A fitted model's guesses for possibly hypothetical materials (not first-principles results):

compound, theory, remark, static k value
glassy Te₀.₇Bi₀.₂₂S₀.₀₈, ML-r2SCAN meta-GGA, a learned potential made the glass, 37.4
"glassy SiNH (atomic ratio Si:N:H = 74:13:13, 2.165 g/cc)", ML-r2SCAN meta-GGA, a learned potential made the glass, 13.6
glassy silicon germanium oxide (Ge/(Si+Ge) = 0.07), ML-r2SCAN meta-GGA, a learned potential made the glass, 3.86
glassy Zr₀.₅₇Y₀.₄₃Ox, ML-r2SCAN meta-GGA, a learned potential made the glass, 21.8
glassy Se₀.₄Ge₀.₂₂S₀.₂₁Sb₀.₁₇, ML-r2SCAN meta-GGA, a learned potential made the glass, 13.1
glassy Sn₀.₆Zn₀.₂₉Al₀.₁₁Ox, ML-r2SCAN meta-GGA, a learned potential made the glass, 14.0
"glassy tin zinc indium oxide (Zn/(Sn+Zn+In) = 0.25, In/(Sn+Zn+In) = 0.13)", ML-r2SCAN meta-GGA, a learned potential made the glass, 14.9
glassy Ti₀.₆₅Al₀.₂Si₀.₁₅Ox, ML-r2SCAN meta-GGA, a learned potential made the glass, 17.8
glassy Te₀.₄₃Si₀.₃₄W₀.₂₃Ox, ML-r2SCAN meta-GGA, a learned potential made the glass, 12.2
amorphous Y36Ti33Si31 oxide, ML-r2SCAN meta-GGA, a learned potential made the glass, 15.1
glassy C₀.₄₁In₀.₃₅N₀.₁₅H₀.₀₉ (2.497 g/cc), ML-r2SCAN meta-GGA, a learned potential made the glass, 16.7
glassy Te₀.₄₆Sb₀.₄₃Ge₀.₁₁, ML-r2SCAN meta-GGA, a learned potential made the glass, 41.8
glassy Ta₀.₄₇Ba₀.₄₁Nb₀.₁₂Ox, ML-r2SCAN meta-GGA, a learned potential made the glass, 14.5
amorphous Mo76Si15Zr9 oxide, ML-r2SCAN meta-GGA, a learned potential made the glass, 11.1
glassy silicon bismuth oxynitride (Si₀.₅₄Bi₀.₄₆O₀.₈₆₇N₀.₆₀₂), ML-r2SCAN meta-GGA, a learned potential made the glass, 15.6
glassy Ge₀.₄₁Al₀.₃₇Sn₀.₂₂Ox, ML-r2SCAN meta-GGA, a learned potential made the glass, 9.6
amorphous Si56Bi28N16 oxide, ML-r2SCAN meta-GGA, a learned potential made the glass, 9.3
amorphous Si81Al10B9 oxynitride with 65% N, ML-r2SCAN meta-GGA, a learned potential made the glass, 7.09
amorphous Ge17Se47Si36, ML-r2SCAN meta-GGA, a learned potential made the glass, 10.3
glassy hafnium aluminum zirconium oxynitride (Hf₀.₄₆Al₀.₃₄Zr₀.₂O₀.₈₇₇N₀.₆₃₅), ML-r2SCAN meta-GGA, a learned potential made the glass, 20.2
glassy silicon hafnium oxynitride (Si₀.₆₉Hf₀.₃₁ON₀.₆₆₇), ML-r2SCAN meta-GGA, a learned potential made the glass, 9.8
glassy Ta₀.₄₉Ba₀.₂₇Zr₀.₂₄Ox, ML-r2SCAN meta-GGA, a learned potential made the glass, 17.1
glassy silicon boron magnesium oxynitride (Si₀.₅₄B₀.₂₄Mg₀.₂₂O₀.₇₇₉N₀.₅₈₇), ML-r2SCAN meta-GGA, a learned potential made the glass, 6.89
glassy Zr₀.₇₄Si₀.₁₇Sr₀.₀₉Ox, ML-r2SCAN meta-GGA, a learned potential made the glass, 18.3
glassy PNbOx (P:Nb = 67:33), ML-r2SCAN meta-GGA, a learned potential made the glass, 10.5
glassy Si₀.₂₉Zr₀.₂₅B₀.₂₅Al₀.₂₁Ox, ML-r2SCAN meta-GGA, a learned potential made the glass, 7.9
glassy S₀.₅₇Al₀.₂₃As₀.₂, ML-r2SCAN meta-GGA, a learned potential made the glass, 9.0
glassy Si₀.₅₉Al₀.₂₁Ca₀.₂Ox, ML-r2SCAN meta-GGA, a learned potential made the glass, 6.32
amorphous Hf78Pd22 oxynitride with 44% N, ML-r2SCAN meta-GGA, a learned potential made the glass, 24.3
glassy Ta₀.₅₃Si₀.₃₆Zn₀.₁₁Ox, ML-r2SCAN meta-GGA, a learned potential made the glass, 10.9
amorphous Al60P25Si15 oxide, ML-r2SCAN meta-GGA, a learned potential made the glass, 5.79
amorphous Si34Sn33W20Ag13 oxide, ML-r2SCAN meta-GGA, a learned potential made the glass, 9.4